Estimates for ideal, clean interfaces

Q: What does ML-estimated r2SCAN+rVV10 give for the trigonal Rb2PtC2(10-10)/orthorhombic cesium lead bromide (010) interface?
A: The separation work is 0.52 J/m^2.